Estimated by a model fitted to DFT

an Ag (111)/LiCl (110) stack was studied in surrogate r²SCAN+rVV10 (remark: this method failed a lab check: a work of adhesion's change between two substrates), where its reversible work per unit area to separate the interface into two free surfaces equals 0.4 J/m².

a Sr₃V₂O₈ (0001)/Sr₂Sn (100) junction was studied in surrogate r²SCAN+rVV10, where its work per unit area to separate the interface into two free surfaces equals 1.2 J/m².

Within surrogate r²SCAN+rVV10, a SrS (100)/DyNiSb (110) junction is found to have a work per unit area to separate the interface into two free surfaces of 0.8 J/m².

Within surrogate r²SCAN+rVV10, a FePt (001)/ZrSi₂ (010) junction is found to have a work per unit area to separate the interface into two free surfaces of 5.1 J/m².

Within surrogate r²SCAN+rVV10, a Mo₂B (001)/V₃Sn (100) junction is found to have a work per unit area to separate the interface into two free surfaces of 4.9 J/m².

Within surrogate r²SCAN+rVV10, a LiH (100)/Ge (110) junction is found to have a work per unit area to separate the interface into two free surfaces of 0.5 J/m².

an AlB2-type YSi₂ (11-20)/Mo₃Ge (111) junction was studied in surrogate r²SCAN+rVV10, where its work per unit area to separate the interface into two free surfaces equals 3.6 J/m².

a LiZnP (110)/Cs₂PtC₂ (10-10) junction was studied in surrogate r²SCAN+rVV10, where its work per unit area to separate the interface into two free surfaces equals 0.3 J/m².